# Learned estimates of DFT results for possibly hypothetical materials (not calculations)

1. Ni2HfSi [Fm-3m]: ML-DFT-r2SCAN incompressibility 197 GPa
2. Cs3BaBi(P2O7)2 [P21]: ML-DFT-r2SCAN incompressibility 32 GPa